ML-r2SCAN+rVV10 predicts that amorphous 48.9Al₂O₃-47.3SiO₂-3.8B₂O₃ (mol%) (remark: a learned potential made the glass) has an E of 111 GPa.

ML-r2SCAN+rVV10 with HSE06 band edges predicts that the point defect Hᵢ in Cs₂SiTe₃ (space group No. 84) (remark: further charges may be stable) has a donor level (+/0) above Ev of 0.8 eV.